Estimates, from a fitted model

For each compound: ML-estimated band gap [eV]; ML-estimated thermal conductivity [W/(m K)]; ML-estimated melting point [K]
Na2Cd(PbS3)2, 1.86 0.76 840
CsLuHgS3, 3.09 0.74 1300
In1.2Dy0.8O3, 3.65 6.3 2200
Au0.75Al0.25C2H6SeCl3, 2.74 1.3 380
Cs2SnI5.77Cl0.23, 1.30 0.39 720
Rb2SnP2, 1.64 1.3 930
AlVW1.7S0.3O8, 1.89 2.6 1400
Tl2SnO3 [Pnma, orthorhombic], 2.32 1.8 1000
Li1.01Cu0.32Mn1.67O3.95S0.05, 1.28 3.5 1400
TaTl6S8Nb, 2.01 0.35 920
Cd4SSe2Te, 1.60 2.5 1400
Ni3Ge9S2O10, 2.11 2.7 1100
CdAs0.3P0.7Te3, 1.19 0.62 800
Zn2InSbO6, 3.27 6.5 1800
HoVH5CO7, 3.20 1.6 930
LiNb2PSe10, 1.22 1.1 980